{"formula": "LaGeSe₄(1 0 0) surface", "sg": "P2₁/m", "xc": "ML-RPBE", "*H₂O adsorption energy ΔE from RPBE [eV]": -0.33}
{"formula": "BaBi2Ta2O9", "sg": "Cmc21", "case": "Li on Ba's site", "xc": "ML-DD-RSH-CAM", "remark": "further charges may be stable", "E(0/-1) - E_VBM [eV]": 1.31}
{"formula": "IrSn/AlN(0001̄) Schottky contact", "xc": "ML-r2SCAN", "specific interfacial energy [J m⁻²]": 2.15}
{"formula": "interface of KNb₀.₇₅Ta₀.₂₅O₃ with BaSnO₃ on a (001) PbZrO₃ substrate", "xc": "an ML model of a dielectric-dependent hybrid + spin-orbit coupling", "remark": "this method failed a lab check", "conduction band lineup (BaSnO₃ measured from KTa₀.₂₅Nb₀.₇₅O₃) [eV]": -0.33}